Surrogate-model predictions

Task: estimate the surrogate HSE result for a complex of substitutional Lu on the Hf site and substitutional Sn on the Hf site in baddeleyite-type HfO₂ (remark: shallow levels aren't counted).
Answer: ε(-/3-) − E_v 4.73 eV